Predictions of a model fitted to DFT for known or invented materials (not first-principles results)

formula  space group  case  method  remark  result
Cu4Mn3Zn  C2/m  -  ML-r²SCAN  -  small-sphere absorption in water over the 400–700 nm range 18.1 μm²/μm³
Sc3GaN4  Cmmm  -  ML-r²SCAN  -  zero-point energy 68.7 meV per atom
Ba9Ca3Nb8O24  I4/mmm  -  ML-r²SCAN  -  C11 267 GPa
(201) CaZrF6 surface  Cmme  -  ML-r²SCAN  -  estimated E_g,surf 6.77 eV
V (110) on a HfSiO4 (101) (zircon type) substrate  -  -  ML-r2SCAN+rVV10  this method failed a lab check  effective work of adhesion min(W_sep, 2γ_metal) 2.01 J m⁻²
BaSr4Te5  Immm  at 300 K  ML-r2SCAN+rVV10  -  median group velocity of heat-carrying phonons 1.68 km/s
K3NaMnBr6  R-3c  -  ML-r2SCAN+U+rVV10  -  CB1–CB2 separation within the CBM spin channel 0.00 eV
La2Nd2Cu4O11  P-1  -  ML-r2SCAN+U  4f moments left out  magnon bandwidth W 275 meV
In5Cu4Fe  P4/mmm  -  ML-r²SCAN  -  C44 40.2 GPa
Ta3Mo8  C2/m  -  ML-r²SCAN  -  elastic modulus 299 GPa
Mn2Ni9Al  P4/mmm  -  ML-r²SCAN  -  normalized volume derivative of the magnetic moment, (V/M)(dM/dV) 0.70
Ba2CaAl2As4  C2/m  Cr at the Al position (Cr(Al))  ML-HSE06  further charges may be stable  trap depth E_c − E_t (0/-) 0.44 eV